Surrogate-model predictions

surrogate r2SCAN+rVV10 predicts that Fm-3m ScSb(100)/P4_12_12 TeO2(101) (remark: this method failed a lab check: work of separation) has a work of separation of 1.13 J/m². surrogate r2SCAN+rVV10 gives Pnma Nb2C(201)/R-3m RbNdO2(0001) (remark: this method failed a lab check: work of separation) a work of separation of 0.53 J/m². surrogate r2SCAN+rVV10 gives Hf(0001) on LaGaO3(120) (orthorhombic perovskite structure) (remark: this method failed a lab check: a work of adhesion's change between two substrates) a work of separation of 2.94 J/m². surrogate r2SCAN+rVV10 gives Im-3m Cs(100)/Im-3m Fe(100) a work of separation of 0.49 J/m². surrogate r2SCAN+rVV10 gives Pm-3m YbIn(110)/F-43m ScNiBi(100) (remark: this method failed a lab check: work of separation) a work of separation of 1.87 J/m². surrogate r2SCAN+rVV10 predicts that Be(0001) on C-ended W2C(110) (ζ-Fe2N structure) (remark: this method has passed no lab check, and failed one on pairs that react) has a work of separation of 2.86 J/m². surrogate r2SCAN+rVV10 predicts that C2/m NbSb2(20-1)/Fm-3m Fe3Al(100) has a work of separation of 2.56 J/m². surrogate r2SCAN+rVV10 predicts that P-42_1c Pd4S(001)/Im-3m K(100) has a work of separation of 1.77 J/m². surrogate r2SCAN+rVV10 predicts that P4_2/mnm MgSb2O6(101)/Cmc2_1 Si2N2O(110) has a work of separation of 2.21 J/m². surrogate r2SCAN+rVV10 gives I-42m Cu2HgSiTe4(110)/R-3c GaF3(10-14) a work of separation of 0.47 J/m². surrogate r2SCAN+rVV10 predicts that Pmn2_1 Ag3AsS4(010)/R-3m RbLuS2(0001) has a work of separation of 0.37 J/m². surrogate r2SCAN+rVV10 predicts that R3m InSe(0001)/R-3m TlBiTe2(0001) has a work of separation of 0.21 J/m².